# Values estimated by a neural network for known or invented materials

Calculations on glassy arsenic-antimony-tellurium (20 at.% As, 36 at.% Sb and 44 at.% Te) with ML-r2SCAN+D3 (remark: a learned potential made the glass) yield a predicted gap without tail states of 1.0 eV.
With ML-r2SCAN+D3, we obtain for glassy silicon-antimony-selenium (4 at.% Si, 6 at.% Sb and 90 at.% Se) (remark: a learned potential made the glass) a predicted gap without tail states of 1.5 eV.
Calculations on glassy Sc₂₉.₂Si₁₁.₄O₄₅.₂N₁₄.₃ with ML-DFT-HSE06 (remark: a learned potential made the glass) yield a predicted band gap including tail states of 4.1 eV.
With ML-r2SCAN+D3, we obtain for glassy aluminum-arsenic-sulfur (5 at.% Al, 37 at.% As and 58 at.% S) (remark: a learned potential made the glass) a predicted gap without tail states of 2.0 eV.